Machine-learning estimates, not calculations

With ML-estimated r2SCAN+rVV10, we obtain for Ti(0001) on MoSi2(101) (molybdenum disilicide structure) (remark: this method has passed no lab check, and failed one on pairs that react) a work of separation of 4.5 J/m². With ML-estimated r2SCAN+rVV10, we obtain for the interface between Be (0001) and Al-ended AlB₂ (0001) (remark: this method has passed no lab check, and failed one on pairs that react) a work of separation of 2.4 J/m². Calculations on ScS (100) [Fm3̄m] on LaPt₂ (100) [Fd3̄m] with ML-estimated r2SCAN+rVV10 yield a work of separation of 1.6 J/m². With ML-estimated r2SCAN+rVV10, we obtain for the interface between Ni (111) and La₂SiO₅ (100) (remark: this method failed a lab check: a work of adhesion's change between two substrates) a work of separation of 1.2 J/m².